Machine-learning estimates, not calculations

ML-r2SCAN+rVV10 predicts that Fm-3m Ca(100) on Pm-3m SrTl(100) has a work of separation of 1.9 J/m².
ML-r2SCAN+rVV10 predicts that Ir(111) on Sn-ended Zr2SnC(0001) (211 MAX structure) (remark: this method has passed no lab check, and failed one on pairs that react) has a work of separation of 3.8 J/m².
ML-r2SCAN+rVV10 gives orthorhombic LaOS(201) with a CsCl-type TlCl(110) overlayer a work of separation of 0.7 J/m².
ML-r2SCAN+rVV10 predicts that orthorhombic Cr3C2(001) with a NaCl-type ThGe(100) overlayer has a work of separation of 3.1 J/m².
ML-r2SCAN+rVV10 predicts that tetragonal CuInS2(110) with a cubic SrPd2(110) overlayer (remark: this method failed a lab check: work of separation) has a work of separation of 1.7 J/m².
ML-r2SCAN+rVV10 predicts that cubic YNiBi(100) with a trigonal PtSe2(0001) overlayer (remark: this method failed a lab check: work of separation) has a work of separation of 1.1 J/m².
ML-r2SCAN+rVV10 predicts that tetragonal WSi2(001) with a tetragonal Nb4O5(101) overlayer has a work of separation of 2.4 J/m².
ML-r2SCAN+rVV10 gives Sn(100) on LaAlO3(10−14) (rhombohedral perovskite structure) (remark: this method failed a lab check: a work of adhesion's change between two substrates) a work of separation of 0.7 J/m².
ML-r2SCAN+rVV10 gives Pb(111) on a BaO-terminated BaTiO3(001) substrate (remark: this method failed a lab check: a work of adhesion's change between two substrates) a work of separation of 0.4 J/m².
ML-r2SCAN+rVV10 predicts that tetragonal Sr3Ti2O7(001) with a rhombohedral ZnTiO3(10-14) overlayer has a work of separation of 1.1 J/m².
ML-r2SCAN+rVV10 predicts that I41md NbP(001) on P21/m Nb2Se3(10-1) has a work of separation of 2.5 J/m².
ML-r2SCAN+rVV10 gives Pm-3m VIr3(110) on Pm-3n Nb3Au(100) a work of separation of 5.9 J/m².
ML-r2SCAN+rVV10 predicts that Fm-3m ThO2(111) on Pnma SnSe(100) has a work of separation of 0.5 J/m².
ML-r2SCAN+rVV10 gives cubic TbHg(111) with a hexagonal Nb5N6(0001) overlayer a work of separation of 3.4 J/m².
ML-r2SCAN+rVV10 predicts that Pmc21 AlGaN2(100) [wurtzite (11-20)] on 4H SiC(11-20) has a work of separation of 4.7 J/m².
ML-r2SCAN+rVV10 gives tetragonal MnIr(110) with a β′-NbRu(110) overlayer a work of separation of 4.8 J/m².
ML-r2SCAN+rVV10 gives rhombohedral AgInO2(01-12) with a cubic Co2MnSi(110) overlayer (remark: this method failed a lab check: work of separation) a work of separation of 1.7 J/m².
ML-r2SCAN+rVV10 predicts that Pnma ZrGe(010) on Pm-3m RuAl(110) has a work of separation of 3.7 J/m².
ML-r2SCAN+rVV10 gives tetragonal BaNb7O9(001) with a tetragonal PdHg(101) overlayer a work of separation of 1.1 J/m².
ML-r2SCAN+rVV10 predicts that trigonal CaI2(0001) with a cubic BaMoO3(100) overlayer (remark: this method failed a lab check: work of separation) has a work of separation of 0.5 J/m².
ML-r2SCAN+rVV10 gives trigonal SnSe2(0001) with an orthorhombic GeSe(100) overlayer a work of separation of 0.3 J/m².
ML-r2SCAN+rVV10 predicts that orthorhombic Pd7Se4(110) with a cubic ZrC(100) overlayer has a work of separation of 2 J/m².
ML-r2SCAN+rVV10 gives orthorhombic Sc2S3(001) with a δ-ZnCl2(010) overlayer a work of separation of 0.8 J/m².
ML-r2SCAN+rVV10 gives WC-type ZrTe(11-20) with an orthorhombic Co2Si(100) overlayer a work of separation of 3.5 J/m².